Estimates from a network trained on simulations (not first-principles results)

With ML-HSE06 + spin-orbit coupling, we obtain for InP/Si0.75Ge0.25 on Si0.5625Ge0.4375(110) (remark: this method failed a lab check) an electron barrier from the first layer into the second of 0.03 eV. Calculations on IrBe4Al (space group F-43m, #216) with ML-r2SCAN meta-GGA (remark: without LO-TO splitting) yield a highest zone-center phonon frequency of 765 cm-1. Calculations on Mn in Al at 800 K with ML-r2SCAN meta-GGA yield a free energy of segregation to grain boundaries of -0.09 eV. With ML-r2SCAN meta-GGA, we obtain for GeTaO4 (space group P21/m, #11) a static dielectric constant of 24.0. Calculations on K2Ga3Te4 (space group P6222, #180) with ML-r2SCAN meta-GGA yield a mean lattice thermal conductivity with one isotope of each element at 300 K by the Boltzmann equation in r2SCAN of 0.57 W/(m K). With ML-r²SCAN+rVV10, we obtain for ZrGa2Ni7Te4 (space group P63/mmc, #194) a bulk modulus of 57 GPa. With ML-DFT (PBEsol), we obtain for GdAs (space group Fm-3m) a phonon-limited resistivity at 300 K of 32.7 μΩ cm. With ML-r2SCAN meta-GGA, we obtain for NbAsO5 (space group C2/c, #15) a mean electron effective mass of 1.01 m_e. Calculations on a Ca2RhO5(1 2 0) slab (space group Pna21, #33) with ML-r2SCAN meta-GGA yield an ionization energy of 5.21 eV. With ML-DFT (PBEsol), we obtain for BaMg2ZnGe (space group I4mm, #107) a formation energy of -0.35 eV/atom. Calculations on LiTlTiF6 (space group P312) with ML-r2SCAN meta-GGA yield a predicted band gap of 3.85 eV. Calculations on Cu3Au(111)/AlN(11−20) with ML-r²SCAN+rVV10 with HSE06 band edges yield an electron barrier of 3.10 eV.